Estimates for ideal, clean interfaces

compound  method  remark  work of separation [J/m2]
Pm-3m TbZn(100) on Pm-3m CsAu(110)  ML-predicted r²SCAN+rVV10  this method failed a lab check: work of separation  1.3
R-3m Sr3V2O8(01-12) on P-43m Cu3VS4(110)  ML-predicted r²SCAN+rVV10  -  1.03
strontium fluoride (110) [Fm-3m] on top of copper aluminum oxide (01-12) [R-3m]  ML-predicted r²SCAN+rVV10  -  0.99
Ta5B6 (010) [Cmmm] on top of barium hydride bromide (001) [P4/nmm]  ML-predicted r²SCAN+rVV10  this method failed a lab check: work of separation  0.63
osmium (0001) [P6_3/mmc] on top of tantalum digermanide (0001) [P6_222]  ML-predicted r²SCAN+rVV10  -  4.41
ZrPtGe (101) [Pnma] on top of magnesium germanium phosphide (110) [I-42d]  ML-predicted r²SCAN+rVV10  this method failed a lab check: work of separation  2.2
technetium (0001) [P6_3/mmc] on top of bismuth selenide (0001) [R-3m]  ML-predicted r²SCAN+rVV10  this method failed a lab check: work of separation  2.02
P-6m2 TaN(10-10) on I4/mmm Pt2Si(100)  ML-predicted r²SCAN+rVV10  -  1.66